Estimates, from a fitted model

For each compound: ML-estimated formation enthalpy [eV/atom]; ML-estimated linear thermal expansion coefficient [10⁻⁶ K⁻¹]; ML-estimated average volume per atom [Å³]; ML-estimated Young's modulus [GPa]; ML-estimated incompressibility [GPa]
CaGa₂H₈ | -0.13, 22, 12.76, 28, 16.4
RbPt2 | -0.19, 15, 20.9, 100, 102
ZnLi₂F₄ | -3.0, 20, 10.38, 72, 62
IrMg [Fm3̄m] | -0.31, 11, 14.96, 190, 159
ZrSr₂O₄ | -3.5, 10, 15.08, 170, 125
BiNaRb₂Cl₆ | -1.7, 31, 30.5, 25, 19.5
FeAlMn₄ | -0.14, 17, 12.49, 190, 133
Cu8SnS6 | -0.31, 15, 16.79, 67, 72